# Output of a DFT surrogate

ML-r2SCAN meta-GGA run on Al2Ba2Cu2Ga (P4/mmm) finished: optical reflectivity R at 650 nm = 54.8 %
ML-r²SCAN+U+rVV10 run on CoF3Rb (Cmcm) finished: universal anisotropy index A^U = 0.36
ML-r2SCAN meta-GGA run on Pd8AgSi2 (I4mm) finished: mean sound speed = 2.42 km/s
ML-r2SCAN meta-GGA run on Ac2P7Rh9Sb3 (P-6) finished: cell volume per atom = 17.5 Å³/atom
ML-r²SCAN shifted to the HSE06 gap run on Mg2N8Si5 (Cc) finished: RI at 589 nm = 1.97
ML-r²SCAN shifted to the HSE06 gap run on AlCaInS4 (Cmcm) finished: birefringence in the long-wavelength limit = 0.084
ML-r²SCAN shifted to the HSE06 gap run on C4MgN4Ni (P42/mcm) finished: 589 nm birefringence = 0.142
ML-r²SCAN with HSE06 band edges run on AgGaGeS4 (I-4), Cd on Ag's site, in the growth that favours it most (remark: further charges may be stable) finished: ΔE_f(q = 0) with the Fermi energy at the VBM = 1.49 eV
ML-r2SCAN meta-GGA run on Ag2TiAl (P42/m) finished: D(E_F) with spin-orbit interaction = 0.415 per eV per atom
ML-r2SCAN meta-GGA run on Nb2O5 (Pmma), (102) surface finished: height of occupied surface states above the valence-band maximum (VBM) = 0.538 eV
ML-r2SCAN meta-GGA run on BaN2O2Si2 (Pbcn) finished: energy separation between the two lowest conduction bands = 0.36 eV
ML-r²SCAN+rVV10 run on Na4W11Si18 (P4/nmm) finished: absorptive part of the interband relative permittivity at 5 eV = 14.6
ML-r²SCAN+rVV10 run on Ag8MoS16W3 (I-42m) finished: hole DOS mass m_dh = 2.05 m0
ML-r²SCAN+U run on O4Pt2Si (R-3) finished: transverse elastic wave velocity v_t = 2.28 km/s
ML-r²SCAN+rVV10 run on Ta2O5 (110) (B-type pentoxide type) covered by Os (0001) (remark: this method failed a lab check) finished: θ_c = 128 degrees
ML-r2SCAN meta-GGA run on AlIr2Ti (P4/mmm) finished: energy of formation including the spin-orbit interaction = -0.97 eV/atom